Machine-learning estimates, not calculations

{"compound": "alpha-quartz SiO2", "system": "As on O's site next to Re on Si's site", "method": "estimated HSE06", "binding energy (positive if they attract) (As_O(+1) + Re_Si(+2) → As_O–Re_Si(+3)) [eV]": 0.85}
{"compound": "bixbyite Sc2O3", "system": "complex of a single Y atom replacing Sc and a single H interstitial at nearest-neighbour separation", "method": "surrogate HSE06", "remark": "shallow levels aren't counted", "+1/-1 charge-state transition energy above the VBM [eV]": 3.72}
{"compound": "4H-SiC", "system": "Ga atom occupying a Si site paired with a N_i interstitial", "method": "ML-estimated HSE06", "remark": "shallow levels aren't counted", "(+1/0) level measured from the valence band maximum [eV]": 0.53}
{"compound": "rhombohedral LaAlO3", "system": "As substituting for Al paired with substitutional Mg on the La site at nearest-neighbour distance", "method": "ML-estimated HSE06", "binding energy (positive if they attract) (As_Al(+2) + Mg_La(0) → As_Al–Mg_La(+2)) [eV]": 0.26}